Estimates, from a fitted model

Columns: ML-estimated highest phonon frequency [cm⁻¹]; ML-estimated thermal conductivity [W/(m K)]; ML-estimated compression modulus [GPa]; ML-estimated ΔH_f [eV per atom]
Cs$_3$GeHCl$_8$ 860, 0.429, 10.9, -1.7
Sr$_4$Nd$_2$Zn$_2$O$_9$ 600, 1.75, 111, -3.0
GdZr$_3$Ge$_2$ 246, 12.2, 100, -0.8
CaK$_2$SiO$_4$ 925, 1.95, 61, -2.8
TiAlTe 390, 7.7, 50, -0.63
Ag$_3$SO 467, 0.68, 71, -0.24
NbPAs 407, 10.9, 161, -0.69
ZrCuF$_6$ 676, 2.23, 11.7, -3.2
Rb$_2$OsF$_6$ 611, 1.34, 24.5, -2.5
La$_2$As$_3$N$_7$ 969, 6.0, 108, -0.50
RbAlTe$_2$ 348, 1.12, 16.4, -1.0
Ga$_3$SeS$_2$ 356, 8.0, 33.3, -1.0
CaS$_{0.8}$O$_{0.2}$ 317, 7.8, 67, -2.6
Eu$_2$Mg$_3$Ga 224, 6.4, 31.8, -0.30
Ba$_{0.92}$Fe$_{3.85}$Os$_{0.15}$Sb$_{12.04}$ 249, 1.82, 92, -0.20
Li$_6$Ca$_3$K$_3$C$_{18}$N$_{20}$ 2153, 2.83, 20.6, -0.30